Surrogate-model predictions for materials that may not exist (not calculations):

MnCo2Li5O8 (space group P21/c) / ML-HSE / optical dielectric constant: 5.20
BeSrRb2H6 (space group P1) / ML-HSE / optical dielectric constant: 2.82
KRb9UTa4S18 (space group P312) / ML-HSE / optical dielectric constant: 3.57
Li6Zn4In2Si3O16 (space group Cm) / ML-r²SCAN / optical dielectric constant: 3.16
SrCaMnP2O8 (space group P-1) / ML-HSE / optical dielectric constant: 2.75
PbBe4TiO7 (space group P63mc) / ML-r²SCAN / high-frequency dielectric constant ε∞ (r2SCAN): 4.62
CuGdSrTe3 (space group Pnma) / ML-HSE / optical dielectric constant: 7.78
Al2CS (space group I-42d) / ML-HSE / optical dielectric constant: 5.98
TiY2O5 (space group Pbca) / ML-HSE06, on the structure from r2SCAN+U / optical dielectric constant: 4.01
MgSi2B6 (space group Pmn21) / ML-r²SCAN / optical dielectric constant: 10.5
Bi2CuSc3ErNa5O12 (space group P1) / ML-r2SCAN+U / optical dielectric constant: 4.44
SCl4 (space group P2/c) / ML-r2SCAN+rVV10 and HSE06 / optical dielectric constant: 3.57
LuScAl2O6 (space group Ibca) / ML-HSE / optical dielectric constant: 3.44
ordered CuGa0.5Al0.5SeO (space group C2) / ML-HSE / optical dielectric constant: 5.57
Hf2Cu2O5 (space group P21/c) / ML-HSE / optical dielectric constant: 4.61
NaAgF2 (space group P3m1) / ML-r²SCAN / high-frequency dielectric constant ε∞ (r2SCAN): 2.61
PbFe2H3P3O9 (space group Cm) / ML-r2SCAN+U and HSE06 / optical dielectric constant: 3.21
SeGa2HfO4 (space group I-42m) / ML-HSE / optical dielectric constant: 4.61
CrZnTeO6 (space group P-31c) / ML-r2SCAN and HSE06 / optical dielectric constant: 4.76
AlCd2CuSe4 (space group Cm) / ML-r²SCAN / high-frequency dielectric constant ε∞ (r2SCAN): 7.28
PtK2Se2 (space group Immm) / ML-r²SCAN / high-frequency dielectric constant ε∞ (r2SCAN): 5.60
Cs5BrF4 (space group C2/m) / ML-HSE / optical dielectric constant: 2.36
DyLiS2 (space group R-3m) / ML-HSE / optical dielectric constant: 5.17
C3H3CoNaO6 (space group Imm2) / ML-HSE / optical dielectric constant: 2.41